A fitted model's guesses for possibly hypothetical materials (not calculations):

## CaZrFePtSi4 (#11)
ML-DFT-r2SCAN results
rigidity modulus: 67 GPa

## Ca2Ag5Al5 (Amm2)
ML-DFT-r2SCAN results
rigidity modulus: 41.6 GPa

## Ba3Ca2ZnO6 (#12)
ML-DFT-r2SCAN results
rigidity modulus: 38.4 GPa

## Rh3Te7 (#59)
ML-r2SCAN+D4 results
rigidity modulus: 41.8 GPa

## La2Sc3P (R-3m)
ML-DFT-r2SCAN results
rigidity modulus: 27.0 GPa

## NbMnNiP2 (#25)
ML-DFT-r2SCAN results
rigidity modulus: 96 GPa

## CaY6S8 (Fm-3m)
ML-r2SCAN+rVV10 results
rigidity modulus: 55 GPa

## CsNaAgF6 (P-1)
ML-DFT-r2SCAN results
rigidity modulus: 10.5 GPa